tetragonal TiTe2 [I4/mcm, #140], at 300 K by ML-r2SCAN+rVV10 => median lifetime (heat carriers) 15 ps
NbInTe8I5 [Cmcm], at 300 K by ML-r2SCAN+rVV10 => median lifetime (heat carriers) 11 ps
monoclinic SnP2Se3S3 [P21/m, #11], at 300 K by ML-r2SCAN+rVV10 => median lifetime (heat carriers) 22 ps
trigonal Ba5Bi2Te2Se3S3 [P-3m1, #164], at 300 K by ML-r2SCAN+rVV10 => median lifetime (heat carriers) 11 ps
tetragonal ordered BeTe0.5Se0.5 [P-4m2, #115], at 300 K by ML-r2SCAN+rVV10 => median lifetime (heat carriers) 54 ps
MnCl2 [R-3m], at 300 K by ML-r2SCAN+U+rVV10 => median lifetime (heat carriers) 6 ps
orthorhombic CaErScS4 [Pnma, #62], at 300 K by ML-DFT (r2SCAN) => median lifetime (heat carriers) 12 ps
Sb2O2Se [R-3m], at 300 K by ML-r2SCAN+rVV10 => median lifetime (heat carriers) 3.1 ps
Cu6TaNbS8 [P-4m2], at 300 K by ML-r2SCAN+rVV10 => median lifetime (heat carriers) 29 ps
tetragonal Cs3IO5 [P4/nmm, #129], at 300 K by ML-DFT (r2SCAN) => median lifetime (heat carriers) 3.6 ps
orthorhombic ZnBi4O7 [Cmcm, #63], at 300 K by ML-DFT (r2SCAN) => median lifetime (heat carriers) 5 ps
GaGeMoO6 [P42nm], at 300 K by ML-r2SCAN+U => median lifetime (heat carriers) 11 ps
monoclinic Cu2HgSnSeS3 [Cm, #8], at 300 K by ML-DFT (r2SCAN) => median lifetime (heat carriers) 32 ps
Al2Se5 [C2/m], at 300 K by ML-r2SCAN+rVV10 => median lifetime (heat carriers) 11 ps
trigonal Ca7Mg5Al2P6N4 [P3m1, #156], at 300 K by ML-DFT (r2SCAN) => median lifetime (heat carriers) 6 ps
tetragonal SrAu2O4 [I41/a, #88], at 300 K by ML-DFT (r2SCAN) => median lifetime (heat carriers) 38 ps
Sr2GeO4 [Fddd], at 300 K by ML-DFT (r2SCAN) => median lifetime (heat carriers) 12 ps
rhombohedral CsTbS2 [R-3m, #166], at 300 K by ML-r2SCAN+rVV10 => median lifetime (heat carriers) 13 ps
monoclinic Ag2Ga2TeS3 [C2, #5], at 300 K by ML-r2SCAN+rVV10 => median lifetime (heat carriers) 5 ps
triclinic Ba2Ca6Te4Se3S [P-1, #2], at 300 K by ML-r2SCAN+rVV10 => median lifetime (heat carriers) 15 ps
trigonal AlSeS [P3m1, #156], at 300 K by ML-r2SCAN+rVV10 => median lifetime (heat carriers) 12 ps
AcScO3 [R-3c], at 300 K by ML-DFT (r2SCAN) => median lifetime (heat carriers) 2.0 ps
rhombohedral Fe3Al7O13Br [R3c, #161], at 300 K by ML-r2SCAN+U => median lifetime (heat carriers) 15 ps
orthorhombic Li2CdGeS4 [Pna21, #33], at 300 K by ML-DFT (r2SCAN) => median lifetime (heat carriers) 47 ps